Surrogate-model predictions

surrogate r2SCAN+rVV10 gives DyH2(111)/Ta2AlC(0001) a W_sep of 2.66 J m⁻².
surrogate r2SCAN+rVV10 predicts that TaS2(0001)/CuAl2(110) has a W_sep of 1.25 J m⁻².
surrogate r2SCAN+rVV10 predicts that CaO2H2(0001)/AuI(001) has a W_sep of 0.2 J m⁻².
surrogate r2SCAN+rVV10 gives RbAu(110)/KI(110) a W_sep of 0.34 J m⁻².
surrogate r2SCAN+rVV10 predicts that PtIn2(110)/YAg(110) has a W_sep of 2.37 J m⁻².
surrogate r2SCAN+rVV10 gives Pm-3m TbZn(111) on Fm-3m Al(111) a W_sep of 2.33 J m⁻².
surrogate r2SCAN+rVV10 gives Pnma SrNbO3(101) on Pnma GeSe(001) (remark: this method failed a lab check: work of separation) a W_sep of 0.85 J m⁻².
surrogate r2SCAN+rVV10 gives Ca(110)/Ir3Si4(100) a W_sep of 2.26 J m⁻².
surrogate r2SCAN+rVV10 predicts that HoRh(110)/Ru2B3(10-12) has a W_sep of 3.92 J m⁻².
surrogate r2SCAN+rVV10 predicts that W(110) deposited on V2O5(001) (remark: this method failed a lab check: a work of adhesion's change between two substrates) has a W_sep of 2.24 J m⁻².
surrogate r2SCAN+rVV10 predicts that Mo5Ge3(101)/TiO2(101) (I41/amd) (remark: this method failed a lab check: work of separation) has a W_sep of 1.64 J m⁻².
surrogate r2SCAN+rVV10 gives Cd(0001) deposited on YVO4(100) (remark: this method failed a lab check: a work of adhesion's change between two substrates) a W_sep of 0.44 J m⁻².
surrogate r2SCAN+rVV10 gives P63/mmc Sm(0001) on C2/m Sc2Si2O7(010) (remark: this method failed a lab check: work of separation) a W_sep of 1.58 J m⁻².
surrogate r2SCAN+rVV10 predicts that P6/mmm YCo5(10-10) on Pm-3m PbTiO3(100) (remark: this method failed a lab check: work of separation) has a W_sep of 2.37 J m⁻².
surrogate r2SCAN+rVV10 gives Pt2Si3(0001)/Ag2GeS3(010) (remark: this method failed a lab check: work of separation) a W_sep of 1.61 J m⁻².
surrogate r2SCAN+rVV10 gives Co2FeAl(100)/Sb2Se3(100) (remark: this method failed a lab check: work of separation) a W_sep of 2.52 J m⁻².
surrogate r2SCAN+rVV10 predicts that HfB12(111)/FeGa3(111) (remark: this method failed a lab check: work of separation) has a W_sep of 3.04 J m⁻².
surrogate r2SCAN+rVV10 predicts that Pt(100)/AuSn(10-11) has a W_sep of 3.36 J m⁻².
surrogate r2SCAN+rVV10 predicts that Zr(0001) deposited on Mg-terminated MgB2(0001) (remark: this method has passed no lab check, and failed one on pairs that react) has a W_sep of 2.61 J m⁻².
surrogate r2SCAN+rVV10 predicts that Ni2Ge(100)/DyCl3(001) (remark: this method failed a lab check: work of separation) has a W_sep of 0.56 J m⁻².
surrogate r2SCAN+rVV10 predicts that Pb2ZrTiO6(110) [perovskite (100)]/InP(100) has a W_sep of 1.27 J m⁻².
surrogate r2SCAN+rVV10 gives P42/mnm RuO2(101) on Pmmn Cu3Sn(021) a W_sep of 1.47 J m⁻².
surrogate r2SCAN+rVV10 predicts that NbRh3(110)/NaErS2(10-14) (remark: this method failed a lab check: work of separation) has a W_sep of 1.78 J m⁻².
surrogate r2SCAN+rVV10 predicts that CuAl2(101)/AuZn(111) has a W_sep of 2.35 J m⁻².